Output of a DFT surrogate (not simulated directly).

At the ML-HSE06 on a learned potential's paths level, Pb diffusing interstitially in Pb$_2$Sn$_3$O$_8$ (C2/m) (ion charge: 2, path: the easiest) shows a diffusion barrier of 0.45 eV.